Rough figures, taken from calculations and perturbed at random

1. α-Al2O3, vacancy on the Al site next to an O vacancy: approximate HSE06 (remark: v_Al can rearrange into a lower defect) complex binding energy, v_Al(-1) + v_O(+2) → v_Al–v_O(+1) 2.7 eV
2. monoclinic HfO2, Sn occupying one Hf site next to a single S atom replacing O: approximate HSE06 (remark: a level of S_O–Sn_Hf may be missing) fixed-charge binding energy (q = 0) 1.63 eV
3. wurtzite GaN, substitutional In on the Ga site and the Ga interstitial on neighbouring sites: approximate HSE06 binding energy in the neutral charge state 0.16 eV
4. Hf0.5Zr0.5O2 in hafnia's polar orthorhombic form, with Hf and Zr in alternate (001) planes, Ga on Hf's site next to Y on Zr's site: approximate HSE06 (remark: the host may rearrange around Ga_Hf–Y_Zr(+2); the host may rearrange around Ga_Hf(+1); the host may rearrange around Y_Zr(+1)) defect-pair binding energy for Ga_Hf(+1) + Y_Zr(+1) → Ga_Hf–Y_Zr(+2) 1.2 eV
5. β-Ga2O3, Al_Ga-Li_i pair: approximate HSE06 binding energy (Fermi level at the conduction band's bottom) 0.1 eV
6. diamond-cubic Ge, As-on-Ge substitution and H at an interstitial site side by side: approximate HSE06 charge-conserving binding energy for As_Ge(+1) + H_i(-1) → As_Ge–H_i(0) 1.14 eV